At the ML-r2SCAN+rVV10 level, an Ac2O3(110) slab (space group Ia-3) shows a surface energy of 1.01 J/m². At the ML-r2SCAN+rVV10 level, a CuTe2(0001) slab (space group P-3m1) shows a surface energy of 0.33 J/m². According to ML-DFT-PBEsol, a Nd3Se(001) slab (space group Cmcm) has a surface energy of 0.90 J/m². At the ML-DFT (LDA) level, an Al5Ir4Tb6Ti(10-10) slab (space group P63mc) shows a surface energy of 1.57 J/m². According to ML-DFT-r2SCAN, a PPdZr(101) slab (space group Pnma) has a surface energy of 1.65 J/m². According to ML-DFT-r2SCAN, an AuBi2PtSr(101) slab (space group P21/m) has a surface energy of 0.57 J/m². According to ML-DFT-r2SCAN, an Al3RuSc4(001) slab (space group P4/mmm) has a surface energy of 1.53 J/m². According to ML-DFT-r2SCAN, the (010) surface of Ba3Sr3Mo2N8 (space group P212121) has a surface energy of 0.80 J/m². According to ML-DFT-r2SCAN, the (10-14) surface of ZrSc4S4 (space group R3m) has a surface energy of 1.05 J/m². According to ML-DFT-r2SCAN, an ordered LaNi2Sb0.5P1.5(103) slab (space group P-4m2) has a surface energy of 0.96 J/m². At the ML-r2SCAN+rVV10 level, a P2S7SmTl2(101) slab (space group C2/c) shows a surface energy of 0.31 J/m². According to ML-DFT-r2SCAN, a CrTi5Zr5(10-1) slab (space group Cm) has a surface energy of 1.81 J/m². According to ML-DFT-PBEsol, a N6Nd3W2(109) slab (space group I4/mmm) has a surface energy of 1.50 J/m². According to ML-DFT-PBEsol, a Hf3NTi2(0001) slab (space group P63/mmc) has a surface energy of 2.13 J/m². According to ML-DFT-PBEsol, a Fe5GaGe2(01-12) slab (space group R-3m) has a surface energy of 2.14 J/m². According to ML-DFT-r2SCAN, an ordered ZnSnAs1.5P0.5(30-1) slab (space group C2) has a surface energy of 0.74 J/m². At the ML-DFT-r2SCAN level, an Ag5La4Ni2(100) slab (space group P2/m) shows a surface energy of 0.85 J/m². According to ML-DFT-r2SCAN, a S14Sc12SeY2(10-14) slab (space group R-3m) has a surface energy of 0.66 J/m². At the ML-DFT-r2SCAN level, an Au4GaNi4(100) slab (space group I4/mmm) shows a surface energy of 1.35 J/m². At the ML-DFT-PBEsol level, a Co4GaY(11-20) slab (space group P-6m2) shows a surface energy of 2.02 J/m². At the ML-r2SCAN+rVV10 level, an Al5Bi3Sn(110) slab (space group P-43m) shows a surface energy of 0.62 J/m². At the ML-r2SCAN+U level, a CuLa3O5(001) slab (space group P1) shows a surface energy of 0.82 J/m². According to ML-DFT-r2SCAN, an AuO8ScTi2(100) slab (space group C2/c) has a surface energy of 0.89 J/m². According to ML-r2SCAN+rVV10, the (100) surface of Li13Cd3 (space group Amm2) has a surface energy of 0.60 J/m².